Machine-learning estimates for possibly hypothetical materials (not calculations):

When MnNaF5 (space group Pmmn, No. 59) is calculated with ML-r2SCAN+U shifted to the HSE06 gap, the onset of direct absorption at 10 per μm is 5.19 eV. When NpRb2O2F4 (space group C2/m, No. 12) is calculated with ML-r2SCAN shifted to the HSE06 gap, the onset of direct absorption at 10 per μm is 6.51 eV. When Hf2MoO4(PO4)2 (space group Pbcn) is calculated with ML-r2SCAN shifted to the HSE06 gap, the onset of direct absorption at 10 per μm is 5.45 eV. When GaBa2PO6 (space group Fm-3m, No. 225) is calculated with ML-r2SCAN shifted to the HSE06 gap, the onset of direct absorption at 10 per μm is 5.29 eV. When Mn4ZnO5 (space group P63mc, No. 186) is calculated with ML-r2SCAN+U shifted to the HSE06 gap, the onset of direct absorption at 10 per μm is 3.41 eV. When Pb2Hf2CrO9 (space group P-1) is calculated with ML-r2SCAN+U shifted to the HSE06 gap, the onset of direct absorption at 10 per μm is 3.09 eV. When Ag2Lu2SeS3 (space group Cm, No. 8) is calculated with ML-r2SCAN shifted to the HSE06 gap, the onset of direct absorption at 10 per μm is 3.42 eV. We ran ML-r2SCAN+rVV10 shifted to the HSE06 gap on Ge12H36Cl2MoP4 (space group I-42m, No. 121) and found that its onset of direct absorption at 10 per μm is 4.06 eV.